{"formula": "Hf2ScTaGa2MoPb", "sg": "R3m, no. 160", "case": "neutral point defect Va_Hf, under hafnium-rich conditions", "xc": "ML-DFT-r2SCAN", "formation energy [eV]": 1.95}
{"formula": "Sr2SiS4", "sg": "I4/mmm, no. 139", "case": "point defect Br_S", "xc": "ML-DFT-HSE06", "remark": "further charges may be stable", "transition level ε(+1/0) measured from the VBM [eV]": 2.07}
{"formula": "rhenium trioxide in contact with silicon(001)", "xc": "ML-r2SCAN with HSE06 band edges", "remark": "this method failed a lab check", "n-SBH [eV]": 0.59}
{"formula": "Ni(Ir) alloy at 750 K", "xc": "ML-DFT-r2SCAN", "GB segregation free energy [eV]": -0.21}
{"formula": "largely disordered NiSc on amorphous HfSiO4", "xc": "ML-DFT-r2SCAN", "remark": "a learned potential made the glass", "work of adhesion W_ad for rigid separation [J/m²]": 3.28}
{"formula": "β-Al1.25In0.5Ga0.25O3/β-Ga2O3 heterojunction grown on β-Al1.25Ga0.75O3(010)", "xc": "an ML model of a dielectric-dependent hybrid + spin-orbit coupling", "remark": "this method failed a lab check", "ΔE_c (second layer relative to the first layer) [eV]": -0.32}
{"formula": "K2SiO3", "sg": "Cmcm, no. 63", "xc": "ML-DFT-HSE06", "predicted bandgap [eV]": 5.65}
{"formula": "Tm3ScVS7", "sg": "P21/m", "xc": "ML-DFT-r2SCAN", "remark": "4f levels left out", "predicted bandgap [eV]": 0.72}
{"formula": "C2/c Pd5B2(100) on F-43m AlAs(110)", "xc": "ML-r2SCAN+rVV10", "remark": "this method failed a lab check", "work of separation per unit area [J/m²]": 1.90}
{"formula": "P-43m Cu3TaSe4(100) on Pa-3 FeS2(100)", "xc": "ML-r2SCAN+rVV10 with HSE06 band edges", "ΔE_v (film relative to the substrate) [eV]": 0.51}
{"formula": "cubic lead telluride (100) covered by fcc copper(111)", "xc": "ML-r2SCAN+rVV10", "remark": "this method failed a lab check", "work of separation per unit area [J/m²]": 1.25}
{"formula": "BaIrO4 (barium iridium oxide)", "sg": "C2/c, no. 15", "xc": "ML-DFT-HSE06", "high-frequency relative permittivity": 4.91}
{"formula": "(100)-oriented CaGaO2Cl surface", "sg": "P2_1/m, no. 11", "xc": "ML-DFT-r2SCAN", "E_vac − E_VBM [eV]": 7.24}
{"formula": "Sc(0001) on MgO(110) (rock salt structure)", "xc": "ML-r2SCAN+rVV10 with HSE06 band edges", "n-SBH [eV]": 2.01}
{"formula": "glassy Sr0.51Si0.41Ta0.08O1.353N0.118", "xc": "ML-DFT-r2SCAN", "remark": "a learned potential made the glass", "energy of formation per atom [eV per atom]": -3.01}
{"formula": "Sr3Ni3Sn9Pd2Pt", "sg": "R-3m", "xc": "ML-DFT-r2SCAN", "predicted bandgap [eV]": 0.00}